Estimates for ideal, clean interfaces

{"compound": "Ti(0001)/Ta₂O₅(111) (B-type pentoxide structure) interface", "method": "ML-predicted r2SCAN+rVV10", "remark": "this method failed a lab check: a work of adhesion's change between two substrates", "work of separation [J/m²]": 3.2}